Estimated by a model fitted to DFT

Crystal & Space group & Case & Theory & Result \\
\hline
4H-SiC & - & (Cr$_{\mathrm{i}}$–K$_{\mathrm{i}}$) defect complex & estimated HSE06 & binding energy (positive if they attract) (between neutral defects) 1.16 eV \\
ZnO & - & (H$_{\mathrm{i}}$–N$_{\mathrm{i}}$) defect complex & ML-HSE06 & binding energy (positive if they attract) (H_i(+1) + N_i(+1) → H_i–N_i(+2)) -0.03 eV \\
AlN & - & (Fe$_{\mathrm{i}}$–H$_{\mathrm{i}}$) defect complex & ML-estimated HSE06 & binding energy (positive if they attract) (Fe_i(0) + H_i(-1) → Fe_i–H_i(-1)) 0.32 eV \\
o-HfO$_2$ & Pca2$_1$, #29 & (Fe$_{\mathrm{Hf}}$–Fe$_{\mathrm{Hf}}$) defect complex & ML-HSE06 & binding energy (positive if they attract) (Fe_Hf(-1) + Fe_Hf(-1) → Fe_Hf–Fe_Hf(-2)) 0.03 eV \\
theta-Al$_2$O$_3$ & - & (C$_{\mathrm{i}}$–Li$_{\mathrm{i}}$) defect complex & ML-HSE06 & binding energy (positive if they attract) (C_i(+2) + Li_i(+1) → C_i–Li_i(+3)) -0.82 eV \\
GaN & - & (Fe$_{\mathrm{Ga}}$–Ni$_{\mathrm{i}}$) defect complex & estimated HSE06 & binding energy (positive if they attract) (Fe_Ga(-1) + Ni_i(0) → Fe_Ga–Ni_i(-1)) 0.65 eV \\
monoclinic ZrO2 & P21/c & Ba on Zr's site next to Mo on Zr's site & estimated HSE06 & binding energy (positive if they attract) (Ba_Zr(-2) + Mo_Zr(0) → Ba_Zr–Mo_Zr(-2)) 0.19 eV \\
quartz (SiO$_2$) & P3$_2$21, #154 & (Zr$_{\mathrm{Si}}$–Fe$_{\mathrm{i}}$) defect complex & ML-HSE06 & binding energy (positive if they attract) (Zr_Si(0) + Fe_i(+2) → Zr_Si–Fe_i(+2)) 0.42 eV \\
h-BN & P63/mmc & Ba on B's site next to Zr on B's site & ML-HSE06 & binding energy (positive if they attract) (Ba_B(-1) + Zr_B(0) → Ba_B–Zr_B(-1)) 1.03 eV \\
GaAs & - & (S$_{\mathrm{As}}$–C$_{\mathrm{i}}$) defect complex & ML-estimated HSE06 & binding energy (positive if they attract) (S_As(+1) + C_i(-1) → S_As–C_i(0)) 0.84 eV \\
bixbyite In$_2$O$_3$ & - & (Sb$_{\mathrm{In}}$–V$_{\mathrm{O}}$) defect complex & ML-HSE06 & binding energy (positive if they attract) (Sb_In(+2) + v_O(+1) + e⁻ → Sb_In–v_O(+2)) 0.06 eV \\
monoclinic Ga$_2$O$_3$ & - & (Li$_{\mathrm{Ga}}$–Si$_{\mathrm{O}}$) defect complex & surrogate HSE06 & binding energy (positive if they attract) (Li_Ga(-2) + Si_O(0) → Li_Ga–Si_O(-2)) 0.3 eV \\